Learned estimates of DFT results (not simulated directly)

ML-r2SCAN run on (0001)-oriented Ru2MnAs surface (No. 194) finished: surface energy σ = 1.59 J m⁻²
ML-r²SCAN+rVV10 run on WSi2N4 monolayer on a ZrSiS electrode finished: unrelaxed W_sep = 0.32 J m⁻²
ML-r²SCAN+rVV10 run on FeBr2 (2L) (remark: this method failed a lab check) finished: work of adhesion = 0.214 J m⁻²
ML-HSE06 run on MnTl2F6 (No. 136) finished: estimated band gap Eg = 3.59 eV
ML-HSE06+D3 run on LaPbS3 (No. 148) finished: estimated band gap Eg = 1.13 eV
ML-r²SCANh run on KMgCr3WO12 (No. 1) finished: electronic part of the relative permittivity (εel) = 3.71
ML-r2SCAN run on Mn2Zn6Ga (No. 69) finished: formation energy = -0.06 eV atom⁻¹
ML-r²SCAN with HSE06 band edges run on SrAg(CO3)2 (No. 15), La substituting for C, growth conditions giving the lowest defect formation energy (remark: further charges may be stable) finished: formation energy for EF in the middle of the band gap = 3.78 eV
ML-r2SCAN run on Ag3Sb on β-Ga2O3(010) finished: areal energy density of the interface = 1.51 J m⁻²
ML-HSEsol run on YIn2CrS6 (No. 146) (remark: without LO-TO splitting) finished: highest phonon wavenumber at q = 0 (without LO–TO splitting) = 348 cm-1
ML-r2SCAN run on TaTc3N6 (No. 193) finished: elastic shear modulus = 154 GPa
ML-r²SCAN+rVV10 run on Ta2AsSe2 (2L) (remark: this method failed a lab check) finished: work of adhesion = 0.384 J m⁻²